Rough figures, taken from calculations and perturbed at random.

Modelling Ta_{Sn}-V_{Sn} in rutile stannic oxide (P42/mnm, no. 136) (remark: the host may rearrange around Ta_Sn–v_Sn(0); Ta_Sn–v_Sn can rearrange into a lower defect) with approximate HSE06, one finds that the metastable transition level above valence band (0/-1) is 2.06 eV.
With approximate HSE06, the metastable transition level above valence band (+3/+2) for Hf on Si's site next to Si on N's site in β-Si3N4 (P63/m) (remark: Hf_Si–Si_N(+3) may not be converged) is about 1.45 eV.
For Si on Hf's site next to interstitial N in monoclinic HfO2 (P21/c), the metastable transition level above valence band (+4/+3) expected from approximate r2SCAN is -0.5 eV.
The metastable transition level above valence band (+1/0) that approximate r2SCAN assigns to N_{O}-N_{O} in zinc(II) oxide is about 0.8 eV.
For the metastable transition level above valence band (+2/+1) for C_{O}-V_{O} in monoclinic hafnium dioxide, the approximate HSE06 value is about 2.4 eV.
According to approximate r2SCAN, the metastable transition level above valence band (-1/-2) for N_{O}-Y_{Zr} in m-zirconium oxide equals about 0.9 eV.
The metastable transition level above valence band (+6/+5) that approximate r2SCAN assigns to C_{O}-Nb_{Hf} in monoclinic hafnium dioxide (remark: C_O–Nb_Hf(+5) may not be converged) is about 0.87 eV.
Result for C_{Al}-Ti_{Al} in sapphire (aluminium oxide) (remark: C_Al–Ti_Al(-3) has rearranged away from the named sites), approximate r2SCAN level, metastable transition level above valence band (-2/-3): about 4.90 eV.
[approximate HSE06] The metastable transition level above valence band (+3/+2) for F_{O}-V_{O} in rutile titania (remark: sensitive to the host's soft mode; F_O–v_O(+3) may not be converged) is about 3.8 eV.
System: a vacancy of Sr next to a vacancy of Sr in tetragonal SrTiO3 (I4/mcm) (remark: sensitive to the host's soft mode; the perfect host can distort, which the reference lacks); functional: approximate HSE06; metastable transition level above valence band (-2/-3): 0.8 eV.
The approximate r2SCAN functional places the metastable transition level above valence band (+3/+2) for Ge_{In}-N_{O} in bixbyite indium sesquioxide (Ia-3, no. 206) at 0.6 eV.
For La_{Zr}-V_{O} in ordered Hf0.5Zr0.5O2 (Pc, no. 7, ordered alloy structure), the metastable transition level above valence band (-1/-2) expected from approximate PBE0 is about 5.81 eV.
The approximate HSE06 prediction for the metastable transition level above valence band (+2/+1) of Sn_{Ga}-V_{As} in gallium(III) arsenide (remark: Sn_Ga–v_As can rearrange into a lower defect) is about 0.6 eV.
The approximate HSE06 result for the metastable transition level above valence band (-3/-4) of Mg_{Hf}-Mg_{Hf} in ordered Hf0.5Zr0.5O2 (Pc, no. 7, ordered alloy structure) (remark: Mg_Hf–Mg_Hf(-4) can rearrange into a lower defect; Mg_Hf–Mg_Hf(-4) may not be converged) is 2.06 eV.
The approximate r2SCAN prediction for the metastable transition level above valence band (+1/0) of interstitial H next to interstitial N in monoclinic HfO2 (P21/c) (remark: H_i–N_i can rearrange into a lower defect) is 1.6 eV.
